# Surrogate-model predictions

Within ML-r²SCAN+rVV10 with HSE06 band edges, Cd on In's site in InAlSb2 (I-42d) (in the growth that favours it most) (remark: further charges may be stable) is found to have a formation energy with the Fermi level at midgap of -0.04 eV.

V_As in BeMgSi2As4 (I-4) (optimal growth conditions for forming the defect) was studied in ML-r²SCAN with HSE06 band edges (remark: further charges may be stable), where its formation energy with the Fermi level at midgap equals 2.54 eV.

H_i in barium aluminum phosphide (BaAl2P2) (P6_3/mmc) (optimal growth conditions for forming the defect) was studied in ML-r²SCAN with HSE06 band edges (remark: further charges may be stable), where its formation energy with the Fermi level at midgap equals 1.10 eV.

Within ML-r²SCAN+rVV10 with HSE06 band edges, Be on Se's site in BeMnGa4Se8 (P-4) (in the growth that favours it most) (remark: further charges may be stable) is found to have a formation energy with the Fermi level at midgap of 2.99 eV.

Ni_Ga in ZnGaAsS (R3m) was studied in an ML model of the study of a defect (r²SCAN, against HSE06's band edges) (remark: further charges may be stable), where its E_f(defect) at EF = (EV + EC)/2 for the most favorable chemical potentials equals 0.95 eV.

Within ML-r²SCAN+rVV10 with HSE06 band edges, Ce_Ga in ordered GaSb0.75As0.25 (I-42m) (optimal growth conditions for forming the defect) (remark: further charges may be stable) is found to have a formation energy with the Fermi level at midgap of 2.70 eV.

Sr vacancy in Sr2AlSiP (P21/m) (in the growth that favours it most) was studied in ML-r²SCAN+rVV10 with HSE06 band edges (remark: further charges may be stable), where its formation energy with the Fermi level at midgap equals 3.28 eV.

Ba_i in Ba2SrTeO6 (Fm-3m) was studied in an ML model of the study of a defect (r²SCAN+rVV10, against HSE06's band edges) (remark: further charges may be stable), where its E_f(defect) at EF = (EV + EC)/2 for the most favorable chemical potentials equals 5.83 eV.

Within ML-r²SCAN with HSE06 band edges, Mg_La in lanthanum zirconium oxide (La2Zr2O7) (C2/m) (optimal growth conditions for forming the defect) (remark: further charges may be stable) is found to have a formation energy with the Fermi level at midgap of 1.28 eV.

Within an ML model of the study of a defect (r²SCAN, against HSE06's band edges), N on O's site in GeO2 (P3221) (remark: further charges may be stable) is found to have an E_f(defect) at EF = (EV + EC)/2 for the most favorable chemical potentials of 3.08 eV.

Within an ML model of the study of a defect (r²SCAN+rVV10, against HSE06's band edges), interstitial Na in PbPaUS6 (P-31c) (remark: further charges may be stable) is found to have an E_f(defect) at EF = (EV + EC)/2 for the most favorable chemical potentials of 0.12 eV.

Interstitial Te in ScCd2GaTe5 (Pnma) (in the growth that favours it most) was studied in ML-r²SCAN+rVV10 with HSE06 band edges (remark: further charges may be stable), where its formation energy with the Fermi level at midgap equals 1.32 eV.